Surrogate-model predictions

With estimated r²SCAN+rVV10, we obtain for the ScGe (001)/ZrSi2 (010) interface a work of separation of 2.75 J/m².
Calculations on the Ru (0001)/SiO2 (001) [I-42d] interface with estimated r²SCAN+rVV10 (remark: this method failed a lab check: work of separation) yield a work of separation of 1.77 J/m².
Calculations on the Co2MnGe (111)/NbAs2 (20-1) interface with estimated r²SCAN+rVV10 yield a work of separation of 3.21 J/m².
Calculations on P63/mmc Os(0001) on C2/m In2Ge2O7(010) with estimated r²SCAN+rVV10 (remark: this method failed a lab check: work of separation) yield a work of separation of 1.83 J/m².